Approximate values from a learned model for real and hypothetical materials:

We ran ML-DFT-HSE06 on HfMo2O8 (P-3m1) and found that its estimated minimum direct band gap with spin-orbit coupling is 4.76 eV. We ran ML-r2SCAN+rVV10 on SrSBr (C2/m) and found that its estimated minimum direct band gap with spin-orbit coupling is 2.94 eV. When Rb2AlSbO4 (C2) is calculated with ML-DFT-r2SCAN, the estimated minimum direct band gap with spin-orbit coupling is 3.82 eV. When SnIn2Cl4 (Pbam) is calculated with ML-DFT-HSE06, the estimated minimum direct band gap with spin-orbit coupling is 2.50 eV. When CaLaAgTe2Se (Cmcm) is calculated with ML-r2SCAN+rVV10, the estimated minimum direct band gap with spin-orbit coupling is 1.37 eV. When Ca2H8I3Br3N2 (R3) is calculated with ML-DFT-r2SCAN, the estimated minimum direct band gap with spin-orbit coupling is 4.49 eV. We ran ML-DFT-HSE06 on Mn4GeS8 (F222) and found that its estimated minimum direct band gap with spin-orbit coupling is 1.25 eV. When PbZrO4 (I41/a) is calculated with ML-GW (G0W0@r2SCAN), the estimated minimum direct band gap with spin-orbit coupling is 3.11 eV. When PuTlAgSbO8 (P-1) is calculated with ML-DFT-HSE06, the estimated minimum direct band gap with spin-orbit coupling is 1.95 eV. When FrCaTmI6 (P-1) is calculated with ML-DFT-HSE06 (remark: 4f levels left out), the estimated minimum direct band gap with spin-orbit coupling is 4.15 eV. We ran ML-DFT-HSE06 on Cs8Rb2Nd2Br15Cl (C2/c) (remark: 4f levels left out) and found that its estimated minimum direct band gap with spin-orbit coupling is 5.34 eV. When Cs2KScI6 (Fm-3m) is calculated with ML-r2SCAN+rVV10, the estimated minimum direct band gap with spin-orbit coupling is 2.61 eV.